Machine-learning estimates, not calculations

Q: What does estimated r2SCAN+rVV10 give for Al-terminated AlB2(0001) with an Ag(001) overlayer (remark: this method has passed no lab check, and failed one on pairs that react)?
A: The ideal work of separation (W_sep) is 2.2 J m-2.

Q: What does estimated r2SCAN+rVV10 give for Fm-3m HoAs(100) on Pnma IrSi(011)?
A: The separation work is 1.8 J m-2.

Task: estimate the estimated r2SCAN+rVV10 result for Fm-3m ZrB12(110) on P6/mmm Li3N(10-10) (remark: this method failed a lab check: work of separation).
Answer: separation work 2.5 J m-2

Task: estimate the estimated r2SCAN+rVV10 result for Nb3S4(10-10) (P63/m) deposited on MnTe(10-10) (P63/mmc) (remark: this method failed a lab check: work of separation).
Answer: separation work 0.9 J m-2

Task: estimate the estimated r2SCAN+rVV10 result for PtCoO2(11−20) with a Ta(110) overlayer (remark: this method has passed no lab check, and failed one on pairs that react).
Answer: ideal work of separation (W_sep) 4.4 J m-2

Q: What does estimated r2SCAN+rVV10 give for Co(100) (Fm-3m) deposited on Ta5Si3(211) (I4/mcm)?
A: The separation work is 4.7 J m-2.

Q: What does estimated r2SCAN+rVV10 give for Fm-3m Rh(111) on Pm-3m TiTc(111)?
A: The separation work is 5 J m-2.

Q: What does estimated r2SCAN+rVV10 give for Pm-3m ScAl3(100) on R-3m RbNdSe2(10-14) (remark: this method failed a lab check: work of separation)?
A: The separation work is 0.7 J m-2.

Task: estimate the estimated r2SCAN+rVV10 result for Pm-3m LuPd(100) on P4/mmm MnIr(112).
Answer: separation work 3.7 J m-2

Q: What does estimated r2SCAN+rVV10 give for brookite-type TiO2(001) with a V(110) overlayer (remark: this method failed a lab check: a work of adhesion's change between two substrates)?
A: The ideal work of separation (W_sep) is 2.9 J m-2.

Task: estimate the estimated r2SCAN+rVV10 result for Ti4O5(100) (I4/m) deposited on Co2MnSn(100) (Fm-3m).
Answer: separation work 3.6 J m-2

Task: estimate the estimated r2SCAN+rVV10 result for CuAu3(110) (Pm-3m) deposited on HfN(100) (Fm-3m).
Answer: separation work 2.4 J m-2

Q: What does estimated r2SCAN+rVV10 give for Ta2N(10-10) (P-31m) deposited on FeNi3(110) (Pm-3m)?
A: The separation work is 4.2 J m-2.

Task: estimate the estimated r2SCAN+rVV10 result for Ti5Te4(110) (I4/m) deposited on CaAg(001) (Cmcm).
Answer: separation work 1 J m-2

Q: What does estimated r2SCAN+rVV10 give for P63/mmc MnAs(10-10) on Fm-3m TiN(100)?
A: The separation work is 0.9 J m-2.

Task: estimate the estimated r2SCAN+rVV10 result for ErMg(100) (Pm-3m) deposited on Hf3Te2(001) (I4/mmm).
Answer: separation work 1.7 J m-2

Q: What does estimated r2SCAN+rVV10 give for CaS(100) (Fm-3m) deposited on Ba2ZnN2(001) (I4/mmm)?
A: The separation work is 1.2 J m-2.

Q: What does estimated r2SCAN+rVV10 give for Pnma SrRuO3(100) on Pm-3m PrHg(110)?
A: The separation work is 3.4 J m-2.

Task: estimate the estimated r2SCAN+rVV10 result for LaPb3(111) (Pm-3m) deposited on Zr3AlN(001) (Cmcm).
Answer: separation work 2.2 J m-2

Task: estimate the estimated r2SCAN+rVV10 result for TaN(100) (Fm-3m) deposited on Mn2Au(110) (I4/mmm).
Answer: separation work 2.2 J m-2

Task: estimate the estimated r2SCAN+rVV10 result for BaO(001) with an In(101) overlayer (remark: this method failed a lab check: a work of adhesion's change between two substrates).
Answer: ideal work of separation (W_sep) 0.7 J m-2

Task: estimate the estimated r2SCAN+rVV10 result for P42/mnm MoO2(101) on R3c BiAlO3(11-20) (remark: this method failed a lab check: work of separation).
Answer: separation work 1.9 J m-2

Q: What does estimated r2SCAN+rVV10 give for Nb5Se4(110) (I4/m) deposited on Ti5Se4(110) (I4/m)?
A: The separation work is 1.7 J m-2.

Task: estimate the estimated r2SCAN+rVV10 result for Pd7Se2(001) (P21/c) deposited on Na2S5(110) (Pnma) (remark: this method failed a lab check: work of separation).
Answer: separation work 1.3 J m-2